Estimates, from a fitted model

# ML-estimated fundamental band gap [electron volts]
Sb$_2$Se$_{0.68}$S$_{2.32}$ is 1.48
Pb$_6$C$_{12}$NO$_{15}$ is 3.32
orthorhombic Cu$_2$GeSeS$_2$ [Imm2] is 1.39
As$_{1.54}$Cd$_3$P$_{0.46}$ is 0.14
V7Se8 is 0.81
Al$_{0.6}$Ga$_{0.4}$Sb$_{0.88}$P$_{0.12}$ is 1.28
CsPbI$_{2.78}$Br$_{0.22}$ is 1.81
BiOBr$_{0.69}$I$_{0.31}$ is 1.97
V$_{0.6}$ZnAs$_{2.4}$O$_8$ is 2.76
Ga4GeSe7 is 2.48
Nd$_4$O$_6$S$_6$Si$_3$ is 3.76
Al$_{0.85}$In$_{0.15}$F$_3$ is 9.75
Cs4InSb4Cl9F30 is 3.45
Bi1.9Y0.1Te3 is 0.21
CaW0.8Cr0.2O4 is 3.97
tetragonal Ga$_2$SeGe [I$\bar{4}$2d] is 1.19
V$_4$InSe$_8$ is 0.18
GdBi(PO$_4$)$_2$ is 5.05
Li$_6$Hf$_3$Cd$_4$Hg$_4$Te$_{17}$ is 1.09
Ca$_3$Co$_2$O$_5$Br$_2$ is 2.13
Ca$_2$ZnMoO$_6$ is 2.73
K$_4$Be$_{0.9}$Cd$_{0.1}$As$_2$ is 1.45
NaLa0.05Sm0.95Nb2Te6 is 0.21
H$_3$TeClO$_4$ is 4.06